| Formula | Space group | System | Functional | Remark | Formation energy with Fermi level in mid gap [eV] |
|---|---|---|---|---|---|
| TlVO(TeO4)2 | P212121 | F on O's site, in the growth that favours it most | ML-r2SCAN with HSE06 band edges | further charges may be stable | -0.1 |